At the ML-r²SCAN+U level, Ca2MoO9V2 (space group P21/m, #11) shows an estimated E_gap of 0.78 eV.
According to ML-DFT (r2SCAN), Zr6Os3PdRu6 (space group P63/mmc) has an estimated E_gap of 0.00 eV.
According to ML-hybrid DFT (HSE06), I6In5O24V (space group P1, #1) has an estimated E_gap of 3.65 eV.
At the ML-r²SCAN+rVV10 level, Cr(110)/TiO2-terminated SrTiO3(001) (remark: this method failed a lab check) shows a work of separation (WoS) of 2.03 J m⁻².
According to ML-r²SCAN+rVV10 with HSE06 band edges, the P_Ge defect in AlGePSr2 (space group P21/m, #11) (remark: further charges may be stable) has a charge-state transition level (+1/0) referenced to the VBM of 0.61 eV.
At the ML-r²SCAN+rVV10 level, S12Si3Y4 (space group P21/c, #14) (at 300 kelvin) shows an isotopically pure lattice thermal conductivity of 0.89 W/m-K.
According to ML-r²SCAN+rVV10, SrCaSi(001) grown on Au(111), coincidence cell 2 (remark: this method failed a lab check) has a work of interfacial separation of 2.02 J m⁻².
At the ML-DD-RSH-CAM level, the Ag_Ti defect in O8SnTi3 (space group Immm, #71) (remark: further charges may be stable) shows a charge-state transition level (+1/0) referenced to the VBM of 0.66 eV.
At the ML-DFT (LDA) level, the (110) surface of V2W (space group I4/mmm, #139) shows a surface energy per unit area of 3.16 J m⁻².
According to ML-r²SCAN with HSE06's shift, amorphous W–O–N (29.4 at.% W, 35.3 at.% O and 35.3 at.% N) (remark: a learned potential made the glass; this method failed a lab check) has an estimated Tauc band gap of 2.87 eV.
At the ML-r²SCAN+rVV10 with HSE06 band edges level, a LaPt2(110)/CaCrO4(101) stack (remark: this method failed a lab check) shows an n-type Schottky barrier of 0.16 eV.
At the ML-hybrid DFT (HSE06) level, Ca2MnMo7NaO32Sr5 (space group P-4, #81) shows an estimated E_gap of 2.44 eV.
At the ML-r²SCAN+rVV10 with HSE06 band edges level, a TiH2(112)/BaWO4(001) stack (remark: this method failed a lab check) shows an n-type Schottky barrier of 1.08 eV.
At the ML-r²SCAN with HSE06's shift level, amorphous Sb13Se58S29 (remark: a learned potential made the glass; this method failed a lab check) shows an estimated Tauc band gap of 1.46 eV.
At the ML-DFT (r2SCAN) level, the (11-20) surface of Li2Ni3Si2 (space group R-3m, #166) shows a WF of 4.14 eV.
According to ML-DFT (r2SCAN), the neutral V_S defect in BaPoS3 (space group Pnma, #62) (S-rich) has a defect formation energy of 1.15 eV.